bilayer of AgCN2H3 by ML-r2SCAN+rVV10 (remark: this method failed a lab check) → work of separation 0.36 J/m²
bilayer of SnAs2Se4 by ML-r2SCAN+rVV10 (remark: this method failed a lab check) → work of separation 0.33 J/m²
bilayer LuAs2N2H10 by ML-r2SCAN+rVV10 (remark: this method failed a lab check) → work of separation 0.36 J/m²
bilayer of SbI2 by ML-r2SCAN+rVV10 (remark: this method failed a lab check) → work of separation 0.21 J/m²
bilayer NbFeTe4 by ML-r2SCAN+rVV10 (remark: this method failed a lab check) → work of separation 0.36 J/m²
bilayer V2BS2 by ML-r2SCAN+rVV10 (remark: this method failed a lab check) → work of separation 0.39 J/m²
bilayer of VTiS3 by ML-r2SCAN+rVV10 (remark: this method failed a lab check) → work of separation 0.36 J/m²
bilayer of SiP by ML-r2SCAN+rVV10 (remark: this method failed a lab check) → work of separation 0.25 J/m²
bilayer TiGeTe by ML-r2SCAN+rVV10 (remark: this method failed a lab check) → work of separation 0.46 J/m²
bilayer of CdSeO3(H2O) by ML-r2SCAN+rVV10 (remark: this method failed a lab check) → work of separation 0.26 J/m²
bilayer of Li2WS4 by ML-r2SCAN+rVV10 (remark: this method failed a lab check) → work of separation 0.18 J/m²
bilayer of VNiTe2 by ML-r2SCAN+rVV10 (remark: this method failed a lab check) → work of separation 0.37 J/m²